# Properties predicted by machine learning for real and hypothetical materials (not first-principles results)

Formula	Symmetry	Functional	Longitudinal sound speed [km/s]
MnNi4Al	C2/m	ML-r2SCAN	6.07
Hf3Si4As2Ru3Pt2	R-3m	ML-r2SCAN	5.11
La4Nb2Al5Cu6Ni2	P4/mmm	ML-r2SCAN	4.67
Ti5ZnIr4	P4/mmm	ML-r2SCAN	5.01